Estimated by a model fitted to DFT

Formula; Functional; Remark; Result
I4/mcm pentatungsten trisilicide (101)/Fd-3m YIr2(111); ML-predicted r²SCAN+rVV10; -; work per unit area to separate the interface into two free surfaces 4.64 J/m2
I-42d silver gallium selenide (110)/C2/m magnesium molybdate (110); ML-predicted r²SCAN+rVV10; -; work per unit area to separate the interface into two free surfaces 0.43 J/m2
Pna21 beryllium silicon nitride (010)/Pnma TcP3(100); ML-predicted r²SCAN+rVV10; -; work per unit area to separate the interface into two free surfaces 2.04 J/m2
Fm-3m NbN(100) on R-3m KLaS2(0001); ML-predicted r²SCAN+rVV10; this method failed a lab check: work of separation; work per unit area to separate the interface into two free surfaces 0.27 J/m2
Fm-3m VH2(111) on Cmc21 Cs2Se3(110); ML-predicted r²SCAN+rVV10; this method failed a lab check: work of separation; work per unit area to separate the interface into two free surfaces 0.7 J/m2
lithium phosphate (010) with a potassium(110) overlayer; ML-predicted r²SCAN+rVV10; this method failed a lab check: a work of adhesion's change between two substrates; reversible work per unit area to separate the interface into two free surfaces 0.37 J/m2
R-3m Ti5Al2C3(0001)/I4/mmm NbGa3(001); ML-predicted r²SCAN+rVV10; -; work per unit area to separate the interface into two free surfaces 4.14 J/m2
C2/m tantalum ditelluride (20-1)/Pnma dicalcium silicide (001); ML-predicted r²SCAN+rVV10; this method failed a lab check: work of separation; work per unit area to separate the interface into two free surfaces 1.02 J/m2